Estimates, from a fitted model

Columns: ML-estimated dielectric constant; ML-estimated highest phonon frequency [meV]; ML-estimated characteristic Debye temperature [K]
Sr5Ta2V2O15 | 19.3 110 387
KAlGa2Se5 | 9.2 49 199
YMoO3 | 16.2 81 497
Nd6Nb7Ag3O28 | 33.7 100 388
LiTb3O5 | 19.2 80 397
Li2CaV4O12 | 8.9 120 422
Sr5Sb3.12Nb0.88Te15 | 35.2 25 167
Ho2TiO5 | 15.3 99 437
Na4Cd1.6Mn0.4Ge3O10 | 7.7 100 350
BaMn2O5 | 16.7 89 412
Ba5Ta3MoS15 | 23.4 56 222
Hf2Ir2S7 | 15.2 48 257
ordered Ba0.25Sr0.75O | 20.4 40 374
ordered Ca0.5Sr0.5Fe2O4 | 16.0 98 434
Ca4InO8Ta | 17.3 91 464
PbTi0.89Hf0.11O3 | 118 96 308
Ba3Sr2Nb4O15 | 57 110 399
Ba2MnGe2O7 | 9.6 110 335
Sr3CaTa2O9 | 25.8 110 428
Gd3ClO4 | 13.8 71 327
P2PtN4O14 [P-1] | 4.28 210 249
Ba8Ga10B12O41 | 8.8 170 369
NdIO | 12.2 56 203
Ca6La2O27Ta6Y2 | 27.1 110 438
Ba2HoVCe0.018O5.636S0.4 | 18.5 110 353
Sm2MnZnO6 [P21/c] | 20.7 81 419
Hf0.5Ti0.5PbO3 | 383 94 292
K2BeMg2P4Ge | 11.6 64 370
EuHfTaO6 | 24.9 100 409
TeSiSe4 | 17.8 57 175
NaBiCl4O12 | 10.3 140 240
Ce2Co2O7 | 21.0 82 446